Surrogate-model predictions for known or invented materials (not simulated directly)

When intermetallic CrAu6Bi (P4/mmm) is calculated with ML-r²SCAN, the shear elastic modulus is 16 GPa.

We ran ML-r²SCAN on horváthite-(Y) (NaY(CO3)F2) (remark: without LO-TO splitting) and found that its maximum zone-center phonon frequency (no LO-TO splitting) is 1586 cm-1.

We ran ML-r²SCAN+rVV10 on SrPdSe3 (strontium palladium selenide) (P63/mmc) and found that its estimated energy band gap is 0.0 eV.

We ran ML-r²SCAN+rVV10 on bilayer ThNCl (space group 59) (remark: this method failed a lab check) and found that its interfacial work of separation is 0.42 J/m^2.

When YRh3Cu2 (P6/mmm) is calculated with ML-r²SCAN, the estimated energy band gap is 0.0 eV.

We ran ML-r²SCAN on BaAl2O4 (barium aluminum oxide) (Cmc21) and found that its static k value is 10.

When Mg2Fe3Nb(VO4)6 (R3) is calculated with ML-HSE06, the estimated energy band gap is 3.6 eV.

When monolayer MoSe2 on Tl(0001) is calculated with ML-r²SCAN+rVV10 with HSE06 band edges (remark: this method failed a lab check), the electron injection barrier is 0.4 eV.

We ran ML-r²SCAN on ScCr2C2 (Fddd) and found that its shear elastic modulus is 91 GPa.

When interstitial H in Y2W3O12 (Pbcn) is calculated with ML-DD-RSH-CAM (remark: further charges may be stable), the (1+/0) donor level above the valence band is 6.1 eV.

When the (110) surface of Y3LaSe6 (yttrium lanthanum selenide) (Cmc21) is calculated with ML-r²SCAN+rVV10, the valence band maximum below the vacuum level is 5.6 eV.

We ran ML-r²SCAN on C10H6CrO5 (P-1) and found that its effective mass of a hole (m*h) is 32 mₑ.

We ran ML-r²SCAN+rVV10 with HSE06 band edges on barium zincate (01-12) on top of barium zincate (10-10) and found that its valence-band offset (film minus the substrate) is 0.0 eV.

When a-Co82Ti15W3 (at.%) is calculated with ML-r²SCAN (remark: a learned potential made the glass), the density (d) is 8.6 g/cm^3.

When the InxGa1−xP (x = 0.625)/InxAl1−xP (x = 0.3125) heterojunction grown on GaAs(110) is calculated with ML-HSE06+SOC (remark: this method failed a lab check), the valence-band offset (In0.625Ga0.375P minus In0.3125Al0.6875P) is 0.4 eV.

When C16H18 (C2/c) is calculated with ML-r²SCAN+rVV10, the formation energy from the elements is 0.0 eV per atom.

When a Nb atom occupying a Hf lattice site in HfS2 (hafnium sulfide) (P-3m1) (in the growth limit that most favours this defect) is calculated with ML-r²SCAN+rVV10 with HSE06 band edges (remark: further charges may be stable), the energy of defect formation with the Fermi level at the gap centre is 0.7 eV.

We ran ML-r²SCAN+rVV10 with HSE06 band edges on a Nb atom occupying a Sc lattice site in Cu3ScO6 (copper scandium oxide) (P63mc) (in the growth limit that most favours this defect) (remark: further charges may be stable) and found that its energy of defect formation with the Fermi level at the gap centre is 0.7 eV.

When a-SiO2/a-HfO2 (oxide layer: 50% Li + 50% Y) is calculated with ML-r²SCAN (remark: a learned potential made the glass; this method failed a lab check; the HfO2 is largely crystalline), the Vth change is -0.67 V.

When H in an interstitial position in ZnP2O6 (C2/c) (in the growth limit that most favours this defect) is calculated with ML-r²SCAN with HSE06 band edges (remark: further charges may be stable), the energy of defect formation with the Fermi level at the gap centre is 1.2 eV.

We ran ML-r²SCAN+rVV10, quasi-harmonic to first order on K2MgTe2 (potassium magnesium telluride) (Ibam) and found that its r²SCAN orientation-averaged coefficient of linear thermal expansion at 300 K is 24 10⁻⁶/K.

We ran ML-DD-r²SCANH with spin-orbit coupling on Mg3Nb3GaO10 (Pbca) and found that its estimated energy band gap is 2.4 eV.

We ran an ML model of a learned potential on amorphous Ge5Si5Sb90 and found that its mass per unit volume is 5.6 g/cm^3.

When the (110) surface of TaV2B2 (P4/mbm) is calculated with ML-r²SCAN, the surface energy σ is 3.7 J/m^2.

We ran ML-HSE06+SOC on the magnesium telluride/InxGa1−xAs (x = 0.5) heterojunction grown on GaAs(001) (remark: this method failed a lab check) and found that its valence-band offset (MgTe minus In0.5Ga0.5As) is -0.5 eV.

When Pnma Ir3Si4(100) on Fm-3m LiF(100) is calculated with ML-r²SCAN+rVV10 (remark: this method failed a lab check), the separation work is 0.5 J/m^2.

We ran ML-r²SCAN on TiNbSbO6 (P21/c) (remark: without LO-TO splitting) and found that its maximum zone-center phonon frequency (no LO-TO splitting) is 882 cm-1.

We ran ML-r²SCAN on Rb4Hf5O12 (rubidium hafnium oxide) (P-3m1) and found that its bulk modulus B is 130 GPa.

When the (0001) surface of Hf3Au4C6 (R-3m) is calculated with ML-r²SCAN, the CH3 adsorption energy using the regularized-restored SCAN (r²SCAN) functional is 0.9 eV.

We ran ML-r²SCAN on the (110) surface of intermetallic Ba3AgIn2 (Cmmm) and found that its work function is 2.5 eV.

We ran ML-r²SCAN on V2PtAs3 (C2/m) and found that its intraband plasma frequency is 2.1 eV.

We ran ML-r²SCAN on amorphous Fe56B44 (remark: a learned potential made the glass) and found that its energy of formation ΔEf is 0.0 eV per atom.